Formula & Space group & System & Method & Remark & Result \\
\hline
crystalline Pt$_{3}$Nb/a-Al$_{2}$O$_{3}$, with 7 O/nm² at the interface & - & - & ML-r2SCAN & a learned potential made the glass; this method failed a lab check & effective workfunction Φ$_{eff}$ 5.98 eV \\
In$_{0.5}$Al$_{0.1875}$Ga$_{0.3125}$As/In$_{0.875}$Ga$_{0.125}$As$_{0.875}$P$_{0.125}$ heterostructure on InP(001) & - & - & ML-HSE06+SOC & this method failed a lab check & conduction band offset E$_{c}$(In$_{0.875}$Ga$_{0.125}$As$_{0.875}$P$_{0.125}$) − E$_{c}$(In$_{0.5}$Al$_{0.1875}$Ga$_{0.3125}$As) -0.28 eV \\
Cu$_{4}$SnTe$_{4}$ & P2/m & - & ML-r2SCAN+rVV10 & - & plasma frequency 2.39 eV \\
Ca$_{6}$Y$_{4}$MnMo$_{2}$N$_{13}$ & P$\bar{1}$ & - & ML-r2SCAN and HSE06 & - & static dielectric constant κ 25.0 \\
Hf$_{3}$Sc/a-HfSiO$_{4}$ & - & - & ML-r2SCAN & a learned potential made the glass; this method failed a lab check & effective workfunction Φ$_{eff}$ 3.80 eV \\
a-Ga$_{75}$Ni$_{20}$O$_{5}$ (mass density 2.517 g cm⁻³) & - & - & ML-r2SCAN+rVV10 & a learned potential made the glass & energy of formation from the elements -0.10 eV atom⁻¹ \\
GeO2 & Pa-3 & (100) surface, from the bulk band edges & ML-HSE06 & - & ionization energy 9.29 eV \\
Cs4Li3Tl2Ga3F18 & P-3m1 & (11-20) surface & ML-r2SCAN & - & ionization energy 7.17 eV \\
KLi$_{3}$ThO$_{4}$ & Pnma & - & ML-r2SCAN & - & ε$_{∞}$ 3.35 \\
Ir$_{2}$Al$_{3}$ (201) surface & P$\bar{4}$c2 & - & ML-RPBE & - & E$_{ads}$(C) from RPBE 2.71 eV \\
InGa3Sn & P-1 & - & ML-r2SCAN & - & plasma frequency 7.06 eV \\
ScAl$_{2}$InN$_{4}$ & Cm & N monovacancy & ML-r2SCAN with HSE06 band edges & further charges may be stable & ε(0/+) − E$_{v}$ 3.04 eV \\
Mg(0001) on NaCl(110) (rock salt structure) & - & - & ML-r2SCAN+rVV10 with HSE06 band edges & - & n-SBH 2.11 eV \\
SbNOF6 & I213 & - & ML-r2SCAN+rVV10 & - & formation energy -1.86 eV atom⁻¹ \\
Ba$_{7}$Hf$_{7}$SiO$_{23}$ & Pm$\bar{3}$m & Ba interstitial, optimal growth conditions for forming the defect & ML-r2SCAN with HSE06 band edges & further charges may be stable & formation energy with the Fermi level at midgap 6.05 eV \\
Mo3Ge on InGaAs2(110) & - & - & ML-r2SCAN & - & interfacial energy 1.42 J/m^2 \\